{"compound": "cubic La(100) on top of orthorhombic AgCuS(001)", "method": "ML-r2SCAN+rVV10", "remark": "this method failed a lab check", "work of separation W_sep [J m⁻²]": 3.15}
{"compound": "orthorhombic VRb2KTe4", "space_group": "Cmc21", "method": "ML-r2SCAN+rVV10", "directionally averaged lattice thermal conductivity κ_l at room temperature for a monoisotopic composition (Peierls–Boltzmann equation, r2SCAN) [W/mK]": 0.299}
{"compound": "Pb(001)/ZnO(11−20) interface", "method": "ML-r2SCAN+rVV10 with HSE06 band edges", "Φ_Bn [eV]": -0.06}
{"compound": "single-layer SnS in contact with Rh(110)", "method": "ML-r2SCAN+rVV10", "ideal work of separation (unrelaxed) [J m⁻²]": 3.75}
{"compound": "ScAs/ZnSe(110)", "method": "ML-DFT-r2SCAN", "specific interface energy γ_i [J m⁻²]": -0.07}
{"compound": "C21H19Al", "space_group": "P1", "method": "ML-r2SCAN+rVV10", "effective mass of electrons [mₑ]": 4.9}
{"compound": "tetragonal Mn2FeSbPd2Rh2", "space_group": "P4mm", "method": "ML-DFT-r2SCAN", "rigidity modulus [GPa]": 59}
{"compound": "tetragonal Ca4SiTe", "space_group": "P4/mmm", "method": "ML-DFT-r2SCAN", "bulk elastic modulus [GPa]": 35.7}